1. ScGaRh2S6 (space group P21/m, no. 11): ML-r2SCAN shear elastic modulus 34 GPa
2. Pt5Ga3 on AlGaN2(0001): ML-r2SCAN areal energy density of the interface 1.2 J m⁻²
3. largely disordered La3N gate on a-ZrO2, with 2 interfacial O atoms per nm²: ML-r2SCAN (remark: a learned potential made the glass) unrelaxed W_ad 4.4 J m⁻²
4. La2Ni3CuSi4 (space group P-4m2, no. 115): ML-r2SCAN bulk modulus B 128 GPa
5. amorphous SiO2/HfO2 with an oxide layer of 75% Sc and 25% Ge: ML-r2SCAN (remark: a learned potential made the glass; this method failed a lab check; the HfO2 is largely crystalline) V_t shift -0.12 V
6. Ba4MgTiNb2O12 (space group R-3m, no. 166): ML-r2SCAN bulk modulus B 145 GPa
7. Al3W gate on a-Al2O3: ML-r2SCAN (remark: a learned potential made the glass) unrelaxed W_ad 1.5 J m⁻²
8. amorphous Zn75C18Al7 oxide: ML-r²SCAN+rVV10 (remark: a learned potential made the glass) Young's modulus E 84 GPa
9. Cmcm YGe(001) on F-43m YNiSb(100): ML-r²SCAN+rVV10 (remark: this method failed a lab check) work per unit area to separate the interface into two free surfaces 2.0 J m⁻²
10. TiCu on Si(110), with segregated Au: ML-r2SCAN areal energy density of the interface -0.2 J m⁻²
11. Sr3TiN3H (space group P-1): ML-r²SCAN+rVV10 formation enthalpy -1.2 eV atom⁻¹
12. a-Al–Ta–Hf–O (12.7 at.% Al, 12 at.% Ta, 8.7 at.% Hf and 66.6 at.% O): ML-r²SCAN+rVV10 (remark: a learned potential made the glass) E_form -3.3 eV atom⁻¹
13. TbAlB4 (space group P6/mmm), (10-12) surface: ML-r2SCAN work function φ 3.7 eV
14. a-GaTmO3/Si insulator-semiconductor interface: ML-r²SCAN with hybrid band edges (remark: a learned potential made the glass; this method failed a lab check; 4f levels left out) ΔE_c (GaTmO3 relative to Si) 0.7 eV
15. InNb3O8 (space group P21/m, no. 11): ML-r2SCAN optical permittivity ε_opt 5.2
16. Ti29O14N21 (space group R-3): ML-r2SCAN formation enthalpy -2.4 eV atom⁻¹
17. Al16C8SeS7 (space group I-4, no. 82): ML-r²SCANh formation enthalpy -0.7 eV atom⁻¹
18. SnMoO4F2 (space group P21/m, no. 11): ML-r²SCAN+rVV10 bulk modulus B 54 GPa
19. PbHfxTi1−xO3 (x = 0.25)/Sr0.5Ca0.5Sn0.25Ti0.75O3 heterojunction grown on KTaO3(001): an ML model of a dielectric-dependent hybrid+SOC (remark: this method failed a lab check) conduction-band offset (Sr0.5Ca0.5Sn0.25Ti0.75O3 minus PbHf0.25Ti0.75O3) 0.3 eV
20. Ta10Si6N (space group P-31m, no. 162), (10-10) surface: ML-r2SCAN work function φ 4.7 eV
21. GaTi2VO8 (space group P2/c): ML-r²SCAN+rVV10 effective mass of electrons 4 mₑ
22. GaGe2As (space group R3m, no. 160): ML-r²SCAN+rVV10 effective mass of electrons 0.07 mₑ
23. Sr4O(SeO3)Se2 (space group Pm, no. 6), point defect N_O, in the growth that favours it most: ML-r²SCAN with HSE06 band edges (remark: further charges may be stable) defect formation energy with E_F halfway between the VBM and CBM 2.5 eV
24. CuCrAsO6 (space group P42nm): ML-r2SCAN formation enthalpy -1.4 eV atom⁻¹
25. Hg2CdTe3 (space group Imm2): ML-r2SCAN r2SCAN plasma frequency 0.9 eV
26. amorphous Sb70Zr30 oxide: ML-r²SCAN+rVV10 (remark: a learned potential made the glass) density 5.6 g/cc
27. ErCuS2 (space group Pnma, no. 62), point defect Mg_Cu: ML-r²SCAN with HSE06 band edges (remark: further charges may be stable; 4f levels left out) (+1/0) level relative to the valence band maximum 2.6 eV
28. Mg6Nb6Al3Ru (space group Cmcm, no. 63): ML-r2SCAN intraband plasma frequency 3.1 eV
29. BaSiSeO6 (space group P312, no. 149): ML-r2SCAN optical dielectric constant calculated with r2SCAN 3.3
30. Na8Li9Fe4O16 (space group P1): ML-r²SCAN+U hole effective mass 19 mₑ
31. ScGa7O12 (space group P-1, no. 2), (110) surface: ML-r2SCAN VBM depth below vacuum 7.1 eV
32. Re(0001)/single-layer phosphorene junction: ML-r²SCAN+rVV10 work per unit area to rigidly separate the interface 3.8 J m⁻²